Rough figures, taken from calculations and perturbed at random.

For S migration by the vacancy mechanism in SnO (P4/nmm, tetragonal, on O's site, paired with a vacancy of O, charge 0) (remark: The lowest form's or the saddle's largest moves, in the smaller cell and then in HSE06, add up to over 0.8 Å, so HSE06's value is less sure), approximate HSE gives the migration barrier within the (0 0 1) plane as 1.3 eV.
For reference, the approximate r²SCAN+rVV10 with HSE06 band edges band offset CBM(BN) − CBM(TeO₂) for the 2D heterostructure BN/TeO₂ is 1.92 eV.
Approximate HSE | F on O's site next to N on O's site in rhombohedral LaAlO3 (R-3c) (remark: the host may rearrange around F_O–N_O(+2)) | association energy for F(O)¹⁺ + N(O)¹⁺ -> (F(O)–N(O))²⁺ (positive if bound) | 0.02 eV
The approximate PBE0 result for the (0/1−) thermodynamic transition level above the valence band edge of a substitutional La impurity at the Zr site (La(Zr)) in ZrSiO₄ (zirconium orthosilicate) (#141) is about 1.0 eV.
Using approximate r²SCAN+rVV10 with HSE06 band edges, we find that the band offset VBM(MoS₂) − VBM(LaOBr) for the 2D heterostructure LaOBr/MoS₂ (remark: this method failed a lab check: barrier for holes) is about 1.23 eV.
Density functional theory with approximate r²SCAN puts the (0/2−) thermodynamic transition level above the valence band edge for B on Si's site next to P on Si's site in beta-Si3N4 (P63/m) at 3.76 eV.
Result for a Σ5(310) grain boundary in W with B in hole 1, approximate r²SCAN (Ansatz, relaxing) level, E_seg per defect: -4.1 eV.
The predicted (1+/0) thermodynamic transition level above the valence band edge for a B-on-N antisite (B(N)) in h-boron nitride (remark: B_N(+1) may not be converged), using approximate r²SCAN, is about 0.05 eV.
The approximate r²SCAN+rVV10 with HSE06 band edges functional places the electron injection barrier for rhombohedral Bi₄Se₃(0001) on a tetragonal MgF₂(100) substrate (remark: this method failed a lab check: a barrier's change between two metals on one substrate) at 2.6 eV.
If approximate HSE is used for Mg on Zn's site next to a vacancy of O in InGaZnO4 (P2/m, an ordered alloy), the resulting (2+/0) thermodynamic transition level below the conduction band edge is about 1.26 eV.
The approximate HSE number for the segregation energy from bulk InP of Cu as an interstitial at the interface of In0.5Ga0.5As on InP(001) (1.43×10¹⁴ per cm²) is 0.03 eV.
Approximate r²SCAN | diffusion of the Mo(Cu)-V(Cu) complex in Cu (copper) | activation energy for diffusion (Ea) | 1.75 eV
The value we adopt for the approximate r²SCAN unrelaxed interfacial separation energy per unit area of the CuSi/a-HfO₂ interface (remark: a learned potential made the glass) is 1.5 J m-2.
In this work, the solute-vacancy binding energy (positive = attractive) for diffusion of the Mo(Ag)-V(Ag) complex in Ag (elemental silver) at the approximate r²SCAN level is -0.03 eV.
